Estimates, from a fitted model

Columns: ML-estimated static relative permittivity; ML-estimated Debye temperature Θ_D [K]; ML-estimated bulk modulus [GPa]
Na₀.₉₂Rb₀.₀₈F | 5.4 444 45.4
Sr₃Nb₂ZnO₉ | 45.6 401 146
DyTiTaS₆ | 43.8 275 54
Ba₂DyVS₆ | 18.9 251 55
ErCrSe₃ | 17.5 258 75
H₂TeS₄ | 12.0 193 13.4
Pnma MgZn3(GeS4)2 | 9.1 322 54
TbAlTe₂O₇ | 15.3 350 71
Sr0.1Zn0.9O | 9.5 391 128
Pr2LaTaO7 | 28.6 401 134
Rb₆Fe₂O₅ | 9.5 207 34.6
BaRh₂(Sb₂O₇)₂ | 11.7 413 126
Mg₁₀Co₃O₁₃ | 10.5 792 162
HfHg₂H₆O₇ | 12.5 234 53
orthorhombic SrCrBO₄ (Pnma, #62) | 9.4 547 119
Sr₄Sc₃Al₇O₁₉ | 12.3 580 134
CaYGaO4 | 12.0 479 118
Co10O17Sr3 | 13.0 425 141
Sr₂DyNbTb₀.₀₁₆₂Ho₀.₀₀₁₈O₆.₀₄ | 28.8 443 141
Ta₃S₈ | 15.9 248 47.5
Ba2LaTaO6 | 39.7 322 130
SrLuO₃ | 21.3 370 123
orthorhombic Ba₂La₄CoPtO₁₀ (Cmmm, #65) | 24.8 329 125
SiTiO₄ | 11.9 727 173